# Estimates from a network trained on simulations for real and hypothetical materials (not calculations)

formula; method; remark; static dielectric constant ε0
amorphous Sn88Sr12 oxynitride with 53% N; ML-r2SCAN; a learned potential made the glass; 20.2
amorphous silicon aluminum oxynitride (Al/(Si+Al) = 0.04, N/(N+O) = 0.2); ML-r2SCAN; a learned potential made the glass; 4.71
amorphous Fe93Ge7 oxide; ML-r2SCAN; a learned potential made the glass; 14.5
a-Si0.9Sn0.1Ox; ML-r2SCAN; a learned potential made the glass; 4.36
amorphous N40Al45Co15 at 2.861 g/cm³; ML-r2SCAN; a learned potential made the glass; 10.7
amorphous Sr-In-Sn-Si-O (cation ratio Sr:In:Sn:Si = 70:14:9:7); ML-r2SCAN; a learned potential made the glass; 13.4
a-B0.58Al0.36Si0.06O1.53; ML-r2SCAN; a learned potential made the glass; 4.89
amorphous hafnium niobium lanthanum oxynitride (Nb/(Hf+Nb+La) = 0.3, La/(Hf+Nb+La) = 0.26, N/(N+O) = 0.11); ML-r2SCAN; a learned potential made the glass; 22.8
amorphous Si81Zr15Ca4 oxide; ML-r2SCAN; a learned potential made the glass; 5.39
a-Nb0.88N0.12 (mass density 2.577 g cm⁻³); ML-r2SCAN; a learned potential made the glass; 17.6
amorphous Te58Ta38Nb4 oxide; ML-r2SCAN; a learned potential made the glass; 22.3
amorphous Sb33Zn22Sn39Se6; ML-r2SCAN; a learned potential made the glass; 30.1